Hf-site Nb (Nb_Hf) in hafnium molybdate (HfMo2O8) (space group C2/c) was studied in ML-HSE06 (remark: further charges may be stable), where its transition level ε(1+/0) measured from the VBM equals 3.38 eV.

A missing O atom (V_O) in lanthanum oxyfluoride (LaOF) (space group R-3m) was studied in ML-HSE06 (remark: further charges may be stable), where its transition level ε(1+/0) measured from the VBM equals 4.73 eV.

Within ML-HSE06, O-site Cl (Cl_O) in Ba2Y2O5 (space group C2/m) (remark: further charges may be stable) is found to have a transition level ε(1+/0) measured from the VBM of 4.33 eV.

Within ML-DD-RSH-CAM, interstitial Ag (Ag_i) in SrAgSb (space group P6_3/mmc) (remark: further charges may be stable) is found to have a transition level ε(1+/0) measured from the VBM of 0.33 eV.

Sb-site W (W_Sb) in ordered Ga0.2Al0.8Sb (space group Imm2) was studied in ML-r2SCAN with HSE06 band edges (remark: further charges may be stable), where its transition level ε(1+/0) measured from the VBM equals 0.16 eV.

N on Sc's site in Ga3ScN4 (space group Cm) was studied in ML-DD-RSH-CAM (remark: further charges may be stable), where its transition level ε(1+/0) measured from the VBM equals 2.28 eV.

Within ML-DD-RSH-CAM, Zr on Y's site in Sr6Y2Al4O15 (space group C2) (remark: further charges may be stable) is found to have a transition level ε(1+/0) measured from the VBM of 6.57 eV.

Within ML-HSE06, Cd on As's site in ZnCd2Si2SnAs6 (space group Pbca) (remark: further charges may be stable) is found to have a transition level ε(1+/0) measured from the VBM of 0.74 eV.

Ba on K's site in KPd2Se3 (space group P-3m1) was studied in ML-r2SCAN with HSE06 band edges (remark: further charges may be stable), where its transition level ε(1+/0) measured from the VBM equals 1.16 eV.

Within ML-HSE06, Hf on the F site (Hf_F) in AuHfF6 (space group I4/mmm) (remark: further charges may be stable) is found to have a transition level ε(1+/0) measured from the VBM of 1.94 eV.

H in an interstitial position (H_i) in PtSi3As2 (space group P1) was studied in ML-HSE06 (remark: further charges may be stable), where its transition level ε(1+/0) measured from the VBM equals 0.69 eV.

Cl on O's site in Ca3Mn3AgP7O24 (space group P1) was studied in ML-r2SCAN with HSE06 band edges (remark: further charges may be stable), where its transition level ε(1+/0) measured from the VBM equals 2.16 eV.

Interstitial Al (Al_i) in LuAG (lutetium aluminum garnet) was studied in ML-r2SCAN with HSE06 band edges (remark: further charges may be stable), where its transition level ε(1+/0) measured from the VBM equals 6.34 eV.

Hf-site W (W_Hf) in hafnia (HfO2) (space group P2_1/c) was studied in ML-HSE06 (remark: further charges may be stable), where its transition level ε(1+/0) measured from the VBM equals 3.42 eV.

Within ML-DD-RSH-CAM, Ca-site Li (Li_Ca) in Sr2CaO3 (space group C2/c) (remark: further charges may be stable) is found to have a transition level ε(1+/0) measured from the VBM of 1.37 eV.

Within ML-HSE06, Al on the Ge site (Al_Ge) in BeAl2GeN4 (space group I-42m) (remark: further charges may be stable) is found to have a transition level ε(1+/0) measured from the VBM of 0.16 eV.